ML estimates for possibly hypothetical materials

[ML-OFR2] Ir5GaMg2 (I4/mmm): maximum on-site magnetic moment = 0.278 μB
[ML-r2SCAN+rVV10] Sr5S2I6 (C2/m): mean sound velocity v_m = 1.81 km/s
[ML-DD-RSH-CAM] TiGeTe6 (C2/m), nitrogen substituting for tellurium (remark: further charges may be stable): charge-state transition level (+/0) under the CBM = 0.63 eV
[ML-r2SCAN+rVV10] LaScSi2Se5 (R-3m): electron effective mass in the ab plane = 0.51 m_0